Machine-learning estimates for known or invented materials (not calculations).

triclinic C26H28CoN4O12 (#2) was studied in ML-r2SCAN+rVV10, where its hole density-of-states effective mass equals 12 m0.
cubic Fr3RhH6 (#225) was studied in ML-r2SCAN, where its hole density-of-states effective mass equals 34 m0.
CsFePF6 (C2) was studied in ML-r2SCAN+U, where its hole density-of-states effective mass equals 23 m0.
orthorhombic Rb2SnGeAsP (#29) was studied in ML-r2SCAN+rVV10, where its hole density-of-states effective mass equals 2.1 m0.
monoclinic YSc3As4 (#13) was studied in ML-r2SCAN, where its hole density-of-states effective mass equals 0.7 m0.
C8H10Sr2Cl4O10S (P-1) was studied in ML-r2SCAN+rVV10, where its hole density-of-states effective mass equals 11 m0.
BaCaReN3 (P63/mmc) was studied in ML-r2SCAN, where its hole density-of-states effective mass equals 4 m0.
tetragonal Y2MgTe4 (#122) was studied in ML-r2SCAN+rVV10, where its hole density-of-states effective mass equals 1.0 m0.